# Neural-network predictions

When CsCuGeO4 (space group R3m) is calculated with ML-r2SCAN and r2SCAN+rVV10, the static dielectric constant is 7.9. When VNb4O12 (space group P1) is calculated with ML-r2SCAN+U and HSE06, the static dielectric constant is 37.4. When LiY2F7 (space group R-3m) is calculated with ML-r²SCAN, the static dielectric constant is 8.4. We ran ML-r²SCAN on Y7HoZr6O24 (space group P-1) and found that its static dielectric constant is 22.3. We ran ML-r2SCAN and r2SCAN+rVV10 on LaAgSe2 (space group P21/c) and found that its static dielectric constant is 18.7. When Ti12ScCaNO26 (space group P-1) is calculated with ML-r²SCAN, the static dielectric constant is 41.8. We ran ML-HSE on Y4Ba3O9 (space group R3) and found that its static dielectric constant is 27.3. We ran ML-r2SCAN+U, with HSE06's ε∞ on BiV8Ba3O20 (space group P-1) and found that its static dielectric constant is 16.4. We ran ML-r2SCAN and r2SCAN+rVV10 on MgCO4·2H2O (space group C2/c) and found that its static dielectric constant is 4.99. When MgB2SnN4 (space group I-42m) is calculated with ML-r²SCAN, the static dielectric constant is 11.7. We ran ML-r²SCAN on NpSr2Na3O6 (space group C2/m) and found that its static dielectric constant is 11.9. When ScAgO2 (space group P63/mmc) is calculated with ML-r2SCAN+U and HSE06, the static dielectric constant is 11.4. We ran ML-r2SCAN+U and HSE06 on Ba2FeTaO6 (space group Fm-3m) and found that its static dielectric constant is 48.0. When La2Ca2CsSeF9 (space group P-1) is calculated with ML-r²SCAN, the static dielectric constant is 10.6. When Cr2CaF12 (space group P-1) is calculated with ML-r2SCAN+U+rVV10 and HSE06, the static dielectric constant is 5.62. When Bi2Ca2Ba (space group P-3m1) is calculated with ML-r2SCAN and r2SCAN+rVV10, the static dielectric constant is 13.7.